Every entry in this file is a machine-learned estimate of what the listed functional would return, not a calculated or measured result. Some random noise has been added.

In the ML-estimated r2SCAN meta-GGA description of palladium(001) on tin dioxide (110) (rutile structure) with P at an areal density of 7.0 nm^-2 trapped beneath the film (remark: not checked against measurements), the film-substrate work of separation (including relaxation, with the impurity remaining on the surface where it is more stable) is 1.30 J/m².
The relaxed interfacial work of separation for the cadmium(0001)/rhenium diboride (10-10) (rhenium diboride structure) boundary decorated with S at 1/2 monolayer coverage (remark: this method has passed no lab check, and failed one on pairs that react), according to ML-estimated r2SCAN+rVV10, is 1.26 J/m².
Applied to rhenium(0001) deposited over 1.2e15 atoms/cm² of B on silicon nitride (0001) (β-silicon nitride structure) (remark: not checked against measurements), ML-estimated r2SCAN meta-GGA gives the work of adhesion (energy per area to part the interface into relaxed surfaces, leaving the impurity where the energy is lower) as 3.5 J/m².
The ML-estimated r2SCAN meta-GGA functional places the relaxed film-substrate work of separation for the silver(001)/dimolybdenum carbide (111) (ζ-Fe2N structure) interface with a sheet density of 6.1e14 Ti atoms per cm² (remark: not checked against measurements) at 2.7 J/m².
The ML-estimated r2SCAN meta-GGA number for the relaxed separation energy per unit area of an interface holding S at 0.23 monolayer coverage between platinum(001) and tungsten trioxide (001) (monoclinic tungsten trioxide structure) (remark: not checked against measurements) is about 0.1 J/m².
The ML-estimated r2SCAN+rVV10 data give the work of separation after relaxation for an overlayer of indium(101) on disilicon dinitride oxide (010) (sinoite structure) with 5.8 C atoms per square nanometre at the buried interface (remark: this method failed its lab check) as 0.3 J/m².
